Machine-learning estimates, not calculations

With surrogate HSE06, we obtain for interstitially diffusing Fe in the 0 charge state in GeO2 (P42/mnm) (rutile) a migration barrier of 0.37 eV.
With surrogate HSE06, we obtain for a nearest-neighbor pair of an extra, interstitial Li atom and substitutional Ga on the Zr sublattice in monoclinic ZrO2 (remark: shallow levels aren't counted) a transition level above valence band (+1/0) of 0.57 eV.